In place of calculations or measurements, all entries below give a machine-learned model's estimate of what the named method would yield. Some random noise has been added.

In the ML-estimated HSE06 description of interstitial Hf in the first coordination shell of interstitial Cr in zinc-blende GaAs, the complex binding energy (sum of the two neutral formation energies minus that of the neutral pair) is 1.2 eV.
For the segregation energy (minimum dopant energy over interface sites minus its energy within the semiconductor) for substitutional N at the buried interface of MgIn (relaxed from COD 1538230)-covered Si(001) (remark: an idealized interface), the ML-estimated r2SCAN value is about -2.7 eV.
When the 1NN complex of the P-on-Se substitution with substitutional Si on the Se site in monolayer WSe2 is treated with ML-estimated HSE06, the binding energy (cost of moving the two defects far apart, all species neutral) is about 0.91 eV.
With the ML-estimated r2SCAN functional, the work of separation (relaxed, with the impurity staying on whichever surface gives the lower energy) for the Cd(0001)/FeSi-type RhSi(001) junction incorporating S at an areal density of 7.3 nm^-2 (remark: not checked against measurements) works out to 0.5 J/m2.
Estimated attachment energy (one extra neutral interstitial joining a neutral cluster, positive if bound) for the defect in silicon made by adding an interstitial Ti atom to a monovacancy with one Se substituted in its first shell (ML-estimated HSE06): 2.89 eV.
The total binding energy (fully separated minus clustered, neutral charge states throughout) for a single S3SeV defect in silicon, according to ML-estimated HSE06, is 10.58 eV.
Our ML-estimated r2SCAN+rVV10 estimate of the relaxed separation work for the W(110)/TaN(10-10) (tungsten carbide structure) interface with H impurities at 3.6e14 cm⁻² (remark: this method has passed no lab check, and failed one on pairs that react) is 2.70 J/m².
